| Formula | Theory | Free energy of segregation to grain boundaries [eV] |
|---|---|---|
| Cu alloyed with P (T = 650 K) | ML-r2SCAN | -0.9 |
| hydrogen in hexagonal close-packed cobalt at 400 K | ML-r2SCAN | -0.2 |
| Cu alloyed with Ba (T = 750 K) | ML-r2SCAN | -2.3 |
| Mo alloyed with Zr (T = 550 K) | ML-r2SCAN | -0.6 |
| Ru alloyed with V (T = 450 K) | ML-r2SCAN | -0.2 |
| Al alloyed with N (T = 550 K) | ML-r2SCAN | -0.4 |
| Co alloyed with Bi (T = 750 K) | ML-r2SCAN | -1.1 |
| Ba in Ir at 600 K | ML-r2SCAN | -2.7 |
| Rh alloyed with Tl (T = 400 K) | ML-r2SCAN | -0.8 |
| Ni alloyed with La (T = 400 K) | ML-r2SCAN | -2.2 |
| Pt alloyed with Au (T = 700 K) | ML-r2SCAN | -0.2 |
| W alloyed with N (T = 900 K) | ML-r2SCAN | -2.8 |
| Ru alloyed with Ba (T = 800 K) | ML-r2SCAN | -1.9 |
| boron in hexagonal close-packed cobalt at 400 K | ML-r2SCAN | -1.3 |
| Ni alloyed with Nb (T = 700 K) | ML-r2SCAN | -0.6 |
| Al alloyed with Se (T = 800 K) | ML-r2SCAN | -0.9 |